Task: estimate the ML model of a dielectric-dependent hybrid + SOC result for La0.5Bi0.5ScO3/La0.5Y0.5Sc0.5Lu0.5O3 on BaSn0.5Ti0.5O3(001) (remark: this method failed a lab check).
Answer: barrier height for electrons going from La0.5Bi0.5ScO3 to La0.5Y0.5Sc0.5Lu0.5O3 2.2 eV